Surrogate-model predictions

estimated r2SCAN+rVV10 predicts that Pnma TcP3(100) on R-3 MgPdF6(01-12) has a work of separation (WoS) of 1.22 J/m².
estimated r2SCAN+rVV10 gives Fm-3m Al(110) on P-3m1 Mg3Sb2(01-11) (remark: this method failed a lab check: work of separation) a work of separation (WoS) of 0.7 J/m².
estimated r2SCAN+rVV10 predicts that CsCl-type PrCd (100) on an α-Ti3AlC2 (0001) substrate has a work of separation (WoS) of 2.66 J/m².
estimated r2SCAN+rVV10 predicts that c-BN (110) on a tetragonal CuGaTe2 (110) substrate has a work of separation (WoS) of 0.28 J/m².
estimated r2SCAN+rVV10 predicts that CuZn (110) on top of TiSi-terminated Ti5Si3 (10−11) (Mn5Si3 type) (remark: this method has passed no lab check, and failed one on pairs that react) has an interfacial cleavage energy of 2.9 J/m².
estimated r2SCAN+rVV10 gives NaTl-type LiGa (111) on a rutile RuO2 (100) substrate a work of separation (WoS) of 2.6 J/m².
estimated r2SCAN+rVV10 predicts that TaN (10-10) [P-62m] on a tetragonal TiAlN2 (001) [rock salt (100)] substrate has a work of separation (WoS) of 4.02 J/m².
estimated r2SCAN+rVV10 gives cubic MgAg (100) on a cubic HfW2 (111) substrate a work of separation (WoS) of 3.21 J/m².
estimated r2SCAN+rVV10 gives I4/mcm Ba3TiS5(001) on F-43m NbRuSb(100) a work of separation (WoS) of 1.12 J/m².
estimated r2SCAN+rVV10 gives β-Mo2N (001) on a hexagonal SrAs (10-10) substrate (remark: this method failed a lab check: work of separation) a work of separation (WoS) of 1.8 J/m².
estimated r2SCAN+rVV10 predicts that orthorhombic VB (010) on a cubic GaSb (110) substrate (remark: this method failed a lab check: work of separation) has a work of separation (WoS) of 2.91 J/m².
estimated r2SCAN+rVV10 predicts that β′-NbRu (101) on a hexagonal Nb2AlC (10-10) substrate has a work of separation (WoS) of 3.71 J/m².
estimated r2SCAN+rVV10 gives cubic VN (100) on a tetragonal KN3 (001) substrate (remark: this method failed a lab check: work of separation) a work of separation (WoS) of 0.74 J/m².
estimated r2SCAN+rVV10 gives hexagonal GaN (11-20) on a palmierite-type Ba3V2O8 (0001) substrate a work of separation (WoS) of 0.69 J/m².
estimated r2SCAN+rVV10 predicts that AgMg (110) on top of Mg-terminated KMgF3 (001) (cubic perovskite type) (remark: this method failed a lab check: a work of adhesion's change between two substrates) has an interfacial cleavage energy of 0.59 J/m².
estimated r2SCAN+rVV10 gives Ru (0001) on top of HfSi2 (111) (C49 type) (remark: this method has passed no lab check, and failed one on pairs that react) an interfacial cleavage energy of 4.78 J/m².
estimated r2SCAN+rVV10 gives cubic LaNi2 (100) on a cubic YPt3 (100) substrate a work of separation (WoS) of 3.77 J/m².
estimated r2SCAN+rVV10 predicts that tetragonal Ti5Si4 (001) on a L12 ScRh3 (111) substrate has a work of separation (WoS) of 4.28 J/m².
estimated r2SCAN+rVV10 predicts that hexagonal Pm (0001) on a cubic MgS (100) substrate (remark: this method failed a lab check: work of separation) has a work of separation (WoS) of 1.22 J/m².
estimated r2SCAN+rVV10 gives P21212 Pd7Se4(010) on I222 Ag2BaSnS4(100) (remark: this method failed a lab check: work of separation) a work of separation (WoS) of 1.05 J/m².
estimated r2SCAN+rVV10 gives hexagonal LaCu2 (10-10) on a chalcopyrite AgAlTe2 (110) substrate (remark: this method failed a lab check: work of separation) a work of separation (WoS) of 1.47 J/m².
estimated r2SCAN+rVV10 predicts that bcc Na (110) on a hexagonal K3As (0001) substrate (remark: this method failed a lab check: work of separation) has a work of separation (WoS) of 0.33 J/m².
estimated r2SCAN+rVV10 gives monoclinic TiO (001) on a tetragonal ScVO4 (110) substrate (remark: this method failed a lab check: work of separation) a work of separation (WoS) of 2.62 J/m².
estimated r2SCAN+rVV10 predicts that C2/c VS4(11-1) on P4mm BaTiO3(210) has a work of separation (WoS) of 0.5 J/m².